Surrogate-model predictions

## monoclinic HfO2, Ba_Hf-Fe_Hf complex
ML-estimated HSE06 results
complex binding energy, Ba_Hf(0) + Fe_Hf(+1) → Ba_Hf–Fe_Hf(+1): 1 eV